Machine-learning estimates for materials that may not exist (not calculations).

formula & space group & method & compression modulus [GPa] \\
\hline
Cs$_{3}$Sr$_{2}$Cd$_{2}$SbCl$_{8}$ & I4$_{1}$/amd, #141 & ML-r2SCAN+rVV10 & 25.5 \\
Rb4Ag4ICl7 & P-1 & ML-r2SCAN+rVV10 & 21.7 \\
La$_{7}$YZnSi$_{7}$Ni$_{8}$ & Pnma, #62 & ML-r2SCAN meta-GGA & 87 \\
bismuth gold telluride (BiAuTe) & C2/m, #12 & ML-r2SCAN+rVV10 & 38.1 \\
C$_{3}$N$_{3}$O$_{5}$F$_{19}$ & P3m1, #156 & ML-r2SCAN+U+rVV10 & 11.4 \\
Ce-Y-Mg-Rh compound Ce$_{3}$YMg$_{3}$Rh$_{7}$ & I2$_{1}$2$_{1}$2$_{1}$, #24 & ML-r2SCAN meta-GGA & 111 \\
Cs3Ir6Ga2Ge4 & Fmmm & ML-r2SCAN meta-GGA & 39.4 \\
Ni-Pd compound Ni$_{3}$Pd$_{2}$ & Pm, #6 & ML-r2SCAN meta-GGA & 189 \\